These calculated values have been blurred a little, so none is exact.

Applied to the C (111) [Fd-3m]/ZnS (0001)A [P6_3mc] [4H polytype] heterointerface, approximate r²SCAN+rVV10 with HSE06 band edges gives the CBO (C − ZnS) as 0.9 eV.
The CBO (MnS − Ca2Si) that approximate r²SCAN+rVV10 with HSE06 band edges assigns to the MnS (100) [Fm-3m]/Ca2Si (001) [Pnma] heterointerface is 0.48 eV.
As for P42/m PdS(001) on Pm-3m PbTiO3(100), the CBO (PdS − PbTiO3) with approximate r²SCAN+rVV10 with HSE06 band edges comes out at about -0.73 eV.
The short answer is that the approximate r²SCAN+rVV10 with HSE06 band edges CBO (PtF4 − CaHCl) for Fdd2 PtF4(010) on P4/nmm CaHCl(001) is about -3.21 eV.
The entry for the ZnS (100) [F-43m]/CaMnO3 (010) [Pnma] heterointerface records the approximate r²SCAN+rVV10 with HSE06 band edges CBO (ZnS − CaMnO3) as about 3.17 eV.
Modelling the HfSe3 (001) [P2_1/m]/ZnSe (100) [F-43m] heterointerface with approximate r²SCAN+rVV10 with HSE06 band edges, one finds that the CBO (HfSe3 − ZnSe) is about -1.7 eV.
With exchange and correlation described by approximate r²SCAN+rVV10 with HSE06 band edges, the CBO (Bi4Si3O12 − IrF3) for the Bi4Si3O12 (110) [I-43d]/IrF3 (10-14) [R-3c] heterointerface is about 0.2 eV.
For the Cu2WS4 (001) [I-42m]/Ag2BaS2 (0001) [P-3m1] heterointerface, the approximate r²SCAN+rVV10 with HSE06 band edges CBO (Cu2WS4 − Ag2BaS2) is -0.85 eV.
The approximate r²SCAN+rVV10 with HSE06 band edges prediction for the CBO (Te − RbSmO2) of the Te (10-10) [P3_121]/RbSmO2 (0001) [R-3m] heterointerface (remark: 4f levels left out) is -4.21 eV.
For the Rb2Se3 (110) [Cmc2_1]/YOF (0001) [R-3m] heterointerface, the CBO (Rb2Se3 − YOF) at the approximate r²SCAN+rVV10 with HSE06 band edges level of theory is -2.1 eV.
Going by approximate r²SCAN+rVV10 with HSE06 band edges, the CBO (Li3NbO4 − CaZrO3) for the Li3NbO4 (110) [I-43m]/CaZrO3 (001) [Pnma] heterointerface should be -0.8 eV.
Checked the approximate r²SCAN+rVV10 with HSE06 band edges CBO (CdSnP2 − BaCu2O2) for I-42d CdSnP2(100) on I41/amd BaCu2O2(001) and got about -0.4 eV.
Based on approximate r²SCAN+rVV10 with HSE06 band edges, the CBO (SiS2 − CuCrO2) for Ibam SiS2(110) on R-3m CuCrO2(11-20) is estimated at about -1.9 eV.
For reference, the approximate r²SCAN+rVV10 with HSE06 band edges CBO (Y2GeO5 − KBr) for the Y2GeO5 (10-1) [C2/c]/KBr (100) [Fm-3m] heterointerface is about -0.15 eV.
In this work, the CBO (NdPO4 − CsS) for the NdPO4 (011) [P2_1/c]/CsS (011) [Immm] heterointerface (remark: 4f levels left out) at the approximate r²SCAN+rVV10 with HSE06 band edges level is 1.6 eV.
The value we adopt for the approximate r²SCAN+rVV10 with HSE06 band edges CBO (CuGaSe2 − InAs) of the CuGaSe2 (101) [I-42d]/InAs (110) [F-43m] heterointerface is about 0.7 eV.
The approximate r²SCAN+rVV10 with HSE06 band edges prediction for the CBO (CdS − ThOS) of the CdS (110) [F-43m]/ThOS (001) [P4/nmm] heterointerface is 0.4 eV.
Note that the approximate r²SCAN+rVV10 with HSE06 band edges CBO (InOF − As2Se3) for the InOF (101) [Fddd]/As2Se3 (010) [P2_1/c] heterointerface is -0.54 eV.
